Estimated by a model fitted to DFT

ML-estimated r2SCAN+rVV10 predicts that TaN(11$\bar{2}$0) (P$\bar{6}$m2)/hexagonal Zr$_{3}$Al$_{3}$C$_{5}$(0001) has a separation work of 3.26 J m⁻².
ML-estimated r2SCAN+rVV10 gives hexagonal WC(10$\bar{1}$0)/cubic CoGa(111) a separation work of 4.8 J m⁻².
ML-estimated r2SCAN+rVV10 predicts that cubic Au(110)/tetragonal W$_{2}$B(211) has a separation work of 3.27 J m⁻².
ML-estimated r2SCAN+rVV10 predicts that cubic ScPd$_{3}$(100)/tetragonal BaCu$_{2}$O$_{2}$(101) (remark: this method failed a lab check: work of separation) has a separation work of 1.5 J m⁻².
ML-estimated r2SCAN+rVV10 gives Pt3Sn(111) on C-ended W2C(110) (ζ-Fe2N structure) (remark: this method has passed no lab check, and failed one on pairs that react) an ideal work of separation (W$_{sep}$) of 2.9 J m⁻².
ML-estimated r2SCAN+rVV10 gives orthorhombic PtGe$_{2}$(110)/hexagonal Ti$_{3}$Se$_{4}$(10$\bar{1}$0) a separation work of 1.36 J m⁻².
ML-estimated r2SCAN+rVV10 predicts that cubic YPd$_{3}$(100)/cubic SrTl(110) has a separation work of 2.6 J m⁻².
ML-estimated r2SCAN+rVV10 gives hexagonal Ti$_{3}$Al(0001)/orthorhombic RbO(011) (remark: this method failed a lab check: work of separation) a separation work of 0.51 J m⁻².
ML-estimated r2SCAN+rVV10 gives cubic Ra(100)/cubic PdAs$_{2}$(100) a separation work of 1.81 J m⁻².
ML-estimated r2SCAN+rVV10 predicts that cubic SrMg(110)/monoclinic Ba$_{2}$ZnO$_{3}$(001) (remark: this method failed a lab check: work of separation) has a separation work of 0.84 J m⁻².
ML-estimated r2SCAN+rVV10 predicts that monoclinic SrNb$_{2}$O$_{6}$(101)/orthorhombic TaVO$_{5}$(100) has a separation work of 0.56 J m⁻².
ML-estimated r2SCAN+rVV10 gives cubic V$_{3}$Si(111)/cubic BP(111)B (remark: this method failed a lab check: work of separation) a separation work of 3.81 J m⁻².